According to ML-DFT (r2SCAN), the (110) surface of Ga7Ag3As2S14 (space group I-42d) (from the bulk band edges) has an E_vac − E_VBM of 5.8 eV. According to ML-r2SCAN+rVV10, (PbO)0.492(GeO2)0.415(Al2O3)0.093 glass (remark: a learned potential made the glass) has an energy of formation ΔEf of -1.9 eV atom⁻¹.